Estimates for ideal, clean interfaces

Within ML-predicted r²SCAN+rVV10, the Sr2NBr(10-14) [R-3m]/BeTe(110) [F-43m] interface is found to have a work of separation of 0.4 J/m2.

the MoO2(001) [P42/mnm]/ScB2(10-11) [P6/mmm] interface was studied in ML-predicted r²SCAN+rVV10, where its work of separation equals 2.6 J/m2.

the Nb3Sn(110) [Pm-3n]/MgH2(100) [P42/mnm] interface was studied in ML-predicted r²SCAN+rVV10 (remark: this method failed a lab check: work of separation), where its work of separation equals 2.6 J/m2.

the Ta2C(01-11) [P-3m1]/Ca2Ga2O5(010) [Ima2] interface was studied in ML-predicted r²SCAN+rVV10 (remark: this method failed a lab check: work of separation), where its work of separation equals 2.6 J/m2.